Estimated by a model fitted to DFT

| crystal | space group | system | theory | remark | result |
|---|---|---|---|---|---|
| monoclinic HfO2 | - | N on the O sublattice as a nearest neighbour of one As atom in place of a host O atom | ML-HSE06 | - | pair binding energy (As_O(+5) + N_O(+1) → As_O–N_O(+6)) 2.3 eV |
| 4H-SiC | P63mc | single O interstitial and the Cu_i defect on neighbouring sites | estimated HSE06 | shallow levels aren't counted | charge transition level (+1/-1) below the conduction band minimum 1 eV |